None of the values below was calculated or measured; each is a machine-learned estimate of what the named method would yield. Some random noise has been added.

For a system consisting of an overlayer of Ag(001) on rutile-type MgF2(110) with 6.1 atoms/nm² of O at the buried interface (remark: this method failed a lab check: a work of adhesion's change between two substrates), the ML-predicted r2SCAN+rVV10 relaxed adhesion energy (work per area to split the interface, minimized over which surface keeps the impurity) is about 0.9 J/m².
For In(101) deposited over Cl at an areal density of 11.5 nm^-2 on B-ended VB2(0001) (aluminium diboride structure) (remark: not checked against measurements), the separation energy per unit area (after relaxation, impurity kept on the side that minimizes the energy) at the ML-predicted r2SCAN level of theory is 0.1 J/m2.
Based on ML-predicted r2SCAN+rVV10, the relaxed film-substrate work of separation for the Ca(001)-on-WC-ended ζ-Fe2N-type W2C(110) interface carrying Al at 1.88 monolayer coverage (remark: this method has passed no lab check, and failed one on pairs that react) is estimated at 2.1 J/m².
Note on Pb(111) in contact with AlF3(01-12) (rhombohedral trifluoride structure) across an interface containing 3.1 atoms of Ti per square nanometre (remark: not checked against measurements): relaxed separation work (lower of the values for leaving the impurity on the film or on the substrate) with ML-predicted r2SCAN is about 0.4 J/m2.
System: Pd(001) bonded to PtCoO2(11-20) (delafossite structure) with an amount of Mn equivalent to 1.09 ML in between (remark: this method has passed no lab check, and failed one on pairs that react); functional: ML-predicted r2SCAN+rVV10; relaxed work of separation (cost per unit area of detaching the film, with the impurity on the more favourable face): about 4.50 J/m2.
We report the ML-predicted r2SCAN relaxed work of separation (impurity left on the energetically preferred surface) for a layer of NiAl(110) on a substrate of YOF(0001) (rhombohedral oxyfluoride structure) with Cl impurities at 6.0e14 cm⁻² sandwiched between them (remark: not checked against measurements) as 0.15 J/m².
For the Au(111)/Nb-ended NbB2(0001) (aluminium diboride structure) interface with F impurities at 7.0e14 cm⁻² (remark: not checked against measurements), we find the ML-predicted r2SCAN interfacial work of separation (both surfaces relaxed, impurity retained by the one that binds it more strongly) to be 1.1 J/m².
In the ML-predicted r2SCAN description of the interface between Na(110) and Sc2O3(110) (bixbyite structure) containing an amount of B equivalent to 1.33 ML (remark: not checked against measurements), the relaxed separation work is 1.1 J/m2.
The table lists the ML-predicted r2SCAN relaxed work of separation for a layer of Pd(111) on a substrate of SrSnO3(001) (orthorhombic perovskite structure) with 2.2e14 atoms/cm² of N sandwiched between them (remark: not checked against measurements) as 1.1 J/m2.
For Zr-ended ZrB2(0001) (aluminium diboride structure) covered first with 2/3 ML of Cl and then with CuAu(101) (remark: this method has passed no lab check, and failed one on pairs that react), the work of separation (relaxed, with the impurity staying on whichever surface gives the lower energy) expected from ML-predicted r2SCAN+rVV10 is 0.40 J/m2.
The work of separation (relaxed, with the impurity staying on whichever surface gives the lower energy) that ML-predicted r2SCAN+rVV10 assigns to the Sb(0001)/B-type pentoxide-type Ta2O5(100) junction incorporating H at 1.71 monolayer coverage (remark: this method failed a lab check: a work of adhesion's change between two substrates) is 0.3 J/m².
Estimated relaxed work of separation (impurity left on the energetically preferred surface) for TiN(001)/rutile-type TiO2(100) with Mn at an areal density of 7.4 nm^-2 between film and substrate (remark: not checked against measurements) (ML-predicted r2SCAN): about 1.4 J/m².
Based on ML-predicted r2SCAN+rVV10, the work of separation for Hf(0001) on Fe2P-type Pd2Si(11-21) with Ti at an areal density of 2.8 nm^-2 between them (remark: this method has passed no lab check, and failed one on pairs that react) is estimated at 3.6 J/m2.
